Machine-learning estimates for materials that may not exist (not calculations).

S on F's site in LiAuF4 (C2/c) was studied in ML-hybrid DFT (HSE06) (remark: further charges may be stable), where its transition level above valence band (0/-1) equals 3.29 eV. A S-on-Ho antisite in Ho2TeS2 (Immm) was studied in ML-r2SCAN with HSE06 band edges (remark: further charges may be stable; 4f levels left out), where its transition level above valence band (0/-1) equals 0.96 eV.